Output of a DFT surrogate (not simulated directly):

formula & theory & remark & result \\
\hline
P-3m1 La2O3(0001) on Immm CsS(011) & ML-r2SCAN+rVV10 with HSE06 band edges & - & valence band offset (La₂O₃ relative to CsS) -1.79 eV \\
P-6m2 InSe(0001) on P42/nmc HfO2(100) & ML-r2SCAN+rVV10 with HSE06 band edges & - & valence band offset (InSe relative to HfO₂) 1.26 eV \\
P43212 ZnP2(001) on Pm-3m BaSnO3(100) & ML-r2SCAN+rVV10 with HSE06 band edges & - & valence band offset (ZnP₂ relative to BaSnO₃) 1.81 eV \\
orthorhombic BaAu₂P₄(001)/tetragonal LuVO₄(100) heterojunction & ML-r2SCAN+rVV10 with HSE06 band edges & - & valence band offset (BaAu₂P₄ relative to LuVO₄) 3.73 eV \\
SiO₂(100) [P4₁2₁2]/orthorhombic MoO₃(100) heterojunction & ML-r2SCAN+rVV10 with HSE06 band edges & - & valence band offset (SiO₂ relative to MoO₃) 0.22 eV \\
tetragonal SnO(001)/cuprite Cu₂O(111) heterojunction & ML-r2SCAN+rVV10 with HSE06 band edges & - & valence band offset (SnO relative to Cu₂O) 0.62 eV \\
cubic TbNiSb(110)/trigonal GeO₂(10-10) heterojunction & ML-r2SCAN+rVV10 with HSE06 band edges & 4f levels left out & valence band offset (TbNiSb relative to GeO₂) 4.23 eV \\
P63mc AlN(10-10) on Pmc21 InGaN2(010) [wurtzite (10-10)] & ML-r2SCAN+rVV10 with HSE06 band edges & - & valence band offset (AlN relative to InGaN₂) -0.92 eV \\
I4mm BaSrTi2O6(110) [perovskite (100)] on Fm-3m MgO(100) & ML-r2SCAN+rVV10 with HSE06 band edges & - & valence band offset (BaSrTi₂O₆ relative to MgO) 0.00 eV \\
rock-salt NiO(100)/cubic MnSe(100) heterojunction & ML-r2SCAN+rVV10 with HSE06 band edges & - & valence band offset (NiO relative to MnSe) -1.60 eV \\
trigonal SrMg₂Bi₂(10-11)/orthorhombic Sr₂Si(100) heterojunction & ML-r2SCAN+rVV10 with HSE06 band edges & - & valence band offset (SrMg₂Bi₂ relative to Sr₂Si) 0.16 eV \\
P-3m1 SnS2(0001) on R-3m Sb2Te2Se(0001) & ML-r2SCAN+rVV10 with HSE06 band edges & - & valence band offset (SnS₂ relative to Sb₂Te₂Se) -2.17 eV \\